| Formula | Symmetry | Functional | Shear modulus [GPa] |
|---|---|---|---|
| CaCdHf2O6 | R3, #146 | ML-r2SCAN meta-GGA | 68 |
| RhZrTe4 | P2_1/m, #11 | ML-r2SCAN+rVV10 | 17 |
| La3ErCu8O16 | P1, #1 | ML-r2SCAN meta-GGA | 62 |
| Y6RuTe2 | P-62m | ML-r2SCAN+rVV10 | 33 |
| Co7TcGe9B7 | P-3m1, #164 | ML-r2SCAN meta-GGA | 96 |
| Mg3ZnIn6Sb20 | C222, #21 | ML-r2SCAN+rVV10 | 18 |
| SiSnPdO | R3m, #160 | ML-r2SCAN meta-GGA | 26 |
| Ba3ZrSn2O9 | P-3m1, #164 | ML-r2SCAN meta-GGA | 100 |
| La2AsO5F | P21/c | ML-r2SCAN meta-GGA | 43 |
| Zn3Fe2In4Te12 | I-42m, #121 | ML-r2SCAN meta-GGA | 16 |
| Zr2Zn3Sn | Fmmm, #69 | ML-r2SCAN meta-GGA | 71 |
| Er4TiCu4GeS4 | P2/m, #10 | ML-r2SCAN+rVV10 | 59 |
| LiSr2GaSi2 | Ibam, #72 | ML-DFT (PBEsol) | 31 |
| Cu16O7N | I-43m, #217 | ML-r2SCAN meta-GGA | 8 |
| DyBeGe | P-6m2, #187 | ML-r2SCAN meta-GGA | 88 |
| Cu2WAs2 | R-3m | ML-r2SCAN+rVV10 | 52 |
| MnMg2Fe8 | C2/m, #12 | ML-r2SCAN meta-GGA | 49 |
| BaLa2Ni | R-3m, #166 | ML-r2SCAN meta-GGA | 8 |
| C4H4CuO6 | P21212 | ML-r2SCAN+rVV10 | 18 |
| AgMg2GaS4 | I-42m, #121 | ML-r2SCAN+rVV10 | 20 |
| SrCu2SiP | I4mm | ML-r2SCAN meta-GGA | 62 |
| BiIn(PO4)2 | P-3, #147 | ML-r2SCAN meta-GGA | 35 |
| PdPt2Ge4 | C2/m, #12 | ML-r2SCAN meta-GGA | 55 |
| Cr4Ti | Cmmm, #65 | ML-r2SCAN meta-GGA | 92 |